Estimates for ideal, clean interfaces

We ran estimated r²SCAN+rVV10 on cubic ScAs(100) on top of cubic HgPo(100) and found that its work of separation is 0.79 J/m².
When I4/mmm Y2BiO2(001) on Pm-3m TiRe(111) is calculated with estimated r²SCAN+rVV10, the work of separation is 2.88 J/m².
We ran estimated r²SCAN+rVV10 on rhombohedral Ni3S2(10-11) on top of cubic Ca4Al6O13(100) (remark: this method failed a lab check: work of separation) and found that its work of separation is 0.57 J/m².
We ran estimated r²SCAN+rVV10 on cubic YbPd(111) on top of rhombohedral BaSiF6(11-20) (remark: this method failed a lab check: work of separation) and found that its work of separation is 0.7 J/m².
When cubic ScNiSb(110) on top of cubic ZnTe(110) is calculated with estimated r²SCAN+rVV10, the work of separation is 1.7 J/m².
When Pm-3m Ni3Si(100) on P21/m TiS3(001) is calculated with estimated r²SCAN+rVV10 (remark: this method failed a lab check: work of separation), the work of separation is 2.5 J/m².
When tetragonal Ir3Si(110) on top of tetragonal SrZnF4(001) is calculated with estimated r²SCAN+rVV10 (remark: this method failed a lab check: work of separation), the work of separation is 0.93 J/m².
We ran estimated r²SCAN+rVV10 on cubic Y2C3(110) on top of hexagonal SrPd5(10-10) and found that its work of separation is 3.64 J/m².
We ran estimated r²SCAN+rVV10 on hexagonal HfB2(11-20) on top of rhombohedral Fe2O3(01-12) (remark: this method failed a lab check: work of separation) and found that its work of separation is 2.41 J/m².
We ran estimated r²SCAN+rVV10 on tetragonal TiGa3(101) on top of hexagonal V2AlC(0001) and found that its work of separation is 4.13 J/m².
We ran estimated r²SCAN+rVV10 on P4/mmm MnIr(110) on I4/mmm Y2BiO2(101) and found that its work of separation is 1.99 J/m².
When Pm-3m MgPd(110) on Pnnm RuSb2(110) is calculated with estimated r²SCAN+rVV10 (remark: this method failed a lab check: work of separation), the work of separation is 1.86 J/m².
When trigonal MgBr2(0001) on top of monoclinic BaO2H2(001) is calculated with estimated r²SCAN+rVV10, the work of separation is 0.27 J/m².
We ran estimated r²SCAN+rVV10 on orthorhombic SrSnO3(001) on top of orthorhombic Sb2S3(100) and found that its work of separation is 0.63 J/m².
We ran estimated r²SCAN+rVV10 on hexagonal BaAgP(0001) on top of tetragonal Pr2O2Te(103) and found that its work of separation is 0.5 J/m².
When hexagonal Re(0001) on top of tetragonal TiAl(001) is calculated with estimated r²SCAN+rVV10, the work of separation is 5.48 J/m².
We ran estimated r²SCAN+rVV10 on Fm-3m Cs2TeBr6(100) on Pm-3m K3AuO(110) and found that its work of separation is 0.47 J/m².
We ran estimated r²SCAN+rVV10 on tetragonal SrGa4(103) on top of cubic ScSe(100) and found that its work of separation is 0.93 J/m².
We ran estimated r²SCAN+rVV10 on cubic Ag(111) on top of cubic GaSb(111)B (remark: this method failed a lab check: work of separation) and found that its work of separation is 1.23 J/m².
We ran estimated r²SCAN+rVV10 on cubic Ni(110) on top of orthorhombic Ca3AsN(100) (remark: this method failed a lab check: work of separation) and found that its work of separation is 1.48 J/m².
We ran estimated r²SCAN+rVV10 on tetragonal Mo2N(100) on top of tetragonal Fe2B(101) and found that its work of separation is 3.77 J/m².
When trigonal ZrTe2(0001) on top of rhombohedral InSe(0001) is calculated with estimated r²SCAN+rVV10 (remark: this method failed a lab check: work of separation), the work of separation is 0.28 J/m².
When P63/mmc MoTe2(0001) on Fm-3m Cs2GeF6(111) is calculated with estimated r²SCAN+rVV10, the work of separation is 0.2 J/m².
We ran estimated r²SCAN+rVV10 on orthorhombic Cr3C2(001) on top of orthorhombic CoAsS(010) (remark: this method failed a lab check: work of separation) and found that its work of separation is 2.98 J/m².